{"formula": "amorphous Bi87Co13 oxide", "xc": "ML-r2SCAN with HSE06's shift", "remark": "a learned potential made the glass; this method failed a lab check", "estimated Tauc gap [eV]": 3.00}
{"formula": "a-Al0.53B0.35Ca0.12O1.44", "xc": "ML-r2SCAN with HSE06's shift", "remark": "a learned potential made the glass; this method failed a lab check", "estimated Tauc gap [eV]": 6.40}